# A fitted model's guesses for possibly hypothetical materials (not simulated directly)

formula, space group, method, rms Fermi velocity [×10⁵ m/s]
barium zinc germanide BaZn4Ge3, P4/mmm, ML-r2SCAN, 7.15
Ba7Sr7Ni5Pd5, C2/m, ML-r2SCAN, 2.47
palladium nickel silicide PdNi7Si2, Pmma, ML-r2SCAN, 2.53
Tb4AsSe3, Cmmm, ML-r2SCAN, 7.49
intermetallic ZrRuAu4, C2/m, ML-r2SCAN, 4.07
intermetallic La13Al6Ga12Pd9, P1, ML-r2SCAN, 2.52
intermetallic BaY7, Fm-3m, ML-r2SCAN, 2.23
YCuAg3, Pnma, ML-r2SCAN, 5.20
intermetallic Ca2Fe4Zn3In, P-4m2, ML-r2SCAN, 3.69
intermetallic Y3PtMg7, Amm2, ML-r2SCAN, 3.73
intermetallic ScHfIr6, P4/mmm, ML-r2SCAN, 4.49
gold zinc antimonide Au6ZnSb, P4/mmm, ML-r2SCAN, 8.6
hafnium tantalum carbide Hf2Ta3C4, P21/c, ML-r2SCAN, 4.87
intermetallic Fe2Co8Cu, C2/m, ML-r2SCAN, 4.97
Pt12Ge3Sn, P4/mmm, ML-r2SCAN, 2.85
N3Ga5, Cmmm, ML-r2SCAN, 7.58
BaCuSn2, C2/c, ML-r2SCAN, 5.65
MoNiSb8, P-1, ML-r2SCAN, 3.27
intermetallic MnCuAgZn, F-43m, ML-r2SCAN, 9.2
TaGeO, R-3m, ML-r2SCAN, 5.87
intermetallic LaMg14Ni, Amm2, ML-r2SCAN, 5.01
intermetallic Mg6Ga5Sc, Cmmm, ML-r2SCAN, 9.0
intermetallic ZrTb5Sc3, P63/mcm, ML-r2SCAN, 2.30
intermetallic Ag3Au4Ga, Immm, ML-r2SCAN, 11.3